tetragonal AlVCo2Ni4B10 (P4/mmm) | ML-r²SCAN | resistivity ρ at 300 K 25.1 μΩ cm
cubic Na2AgZn (F-43m) | ML-r²SCAN | resistivity ρ at 300 K 12.3 μΩ cm
tetragonal Pd15PtSn4 (P4/mmm) | ML-r²SCAN | resistivity ρ at 300 K 46.1 μΩ cm
cubic MgMo3 (Fm-3m) | ML-r²SCAN | resistivity ρ at 300 K 20.7 μΩ cm
Sc3Zr2Zn (Cmmm) | ML-PBEsol + SOC | resistivity ρ at 300 K 98 μΩ cm
Hf4Si3AsTe4 (P-42m) | ML-r²SCAN | resistivity ρ at 300 K 16.5 μΩ cm
orthorhombic Cr3B4 (Immm) | ML-r²SCAN | resistivity ρ at 300 K 31.2 μΩ cm
tetragonal Zr4Ru5In (P4/mmm) | ML-r²SCAN | resistivity ρ at 300 K 8.3 μΩ cm